ML estimates for materials that may not exist (not simulated directly)

CuAu(101)–HfGeO4(001) (scheelite type) interface; ML-r2SCAN+rVV10 with HSE06 band edges; n-type Schottky barrier 1.9 eV
tetragonal Cs2K5O2Br3 [I4/mmm, #139]; ML-r2SCAN+rVV10; rigidity modulus 10 GPa
InP/Al0.3125Ga0.6875As on GaAs(001); ML-HSE06+SOC (remark: this method failed a lab check); valence-band edge of InP above that of Al0.3125Ga0.6875As -0.1 eV
trigonal MgCa4O5 [P3m1, #156], at 300 K; ML-r²SCAN; κ_L (isotopically pure) 10 W/m-K
Al0.875Ga0.125P/GaAs on GaAs(110); ML-HSE06+SOC (remark: this method failed a lab check); conduction-band edge of GaAs above that of Al0.875Ga0.125P 0.1 eV
rhombohedral Zn7NiHf8Cl48 [R-3, #148]; ML-PBE0; predicted band-gap energy 5.0 eV
NaTaO3–PbSnO3 heterointerface, coherently strained to (001)-oriented KNbO3; an ML model of a dielectric-dependent hybrid+SOC (remark: this method failed a lab check); conduction-band edge of PbSnO3 above that of NaTaO3 -0.3 eV
rhombohedral NaCo2Si4(11-20) slab [R-3m, #166]; ML-RPBE; E_ad of Cl using RPBE -1.5 eV